Predictions of a model fitted to DFT for possibly hypothetical materials (not simulated directly).

| Compound | Space group | Case | Theory | Remark | Result |
|---|---|---|---|---|---|
| BaSr3Al2Cu2O8F2 | P-1 | S atom occupying a F lattice site | ML-r2SCAN with HSE06 band edges | further charges may be stable | trap level Et − Ev (0/-) 1.13 eV |
| Ru(O2)(SeO4)·7H2O | P-1 | - | ML-r2SCAN+U+rVV10 | - | rigidity modulus 12.3 GPa |
| Ti0.49Ta0.29Ge0.22Ox glass | - | - | ML-r2SCAN+rVV10 | a learned potential made the glass | volumetric mass density 5.19 g/cm3 |
| (10-16) ScHfSn surface | P6_3/mmc | - | ML-BEEF-vdW, on RPBE's structures | - | energy of adsorption Ead of fluorine at the BEEF-vdW level -2.84 eV |